Task: estimate the ML-r2SCAN+rVV10 result for the (001) surface of NiH6C4O6 [P21/c].
Answer: surface energy 0.29 J/m²

Q: What does ML-DFT (r2SCAN) give for the (100) facet of Sr3(PO4)2 (tristrontium phosphate) [#14]?
A: The surface energy is 0.66 J/m².